Formula & Symmetry & Theory & Result \\
\hline
Rb2NaCa2PtSi7O20H & P-1, no. 2 & ML-DFT-r2SCAN & formation energy per atom -2.7 eV atom⁻¹ \\
AgRbO (201) surface & P4/nmm, no. 129 & ML-DFT-r2SCAN & ionisation energy 3.0 eV \\